# Estimates from a network trained on simulations

Calculations on YBaF5 in P4/mmm with ML-r2SCAN yield a m*_h,∥c of 4.9 m_e.